Surrogate-model predictions

At the ML-DFT-HSE06 level, the Mg_Si–As_Si center in 4H-SiC shows a complex binding energy for (As_Si-Mg_Si)′ formed from As_Si• + Mg_Si′′ (positive = bound) of 0.9 eV. According to ML-predicted DFT-HSE06, interstitial Fe next to interstitial H in monoclinic HfO2 [P21/c] (remark: shallow levels aren't counted) has a (+2/+3) thermodynamic transition level below the conduction band edge of 3.5 eV.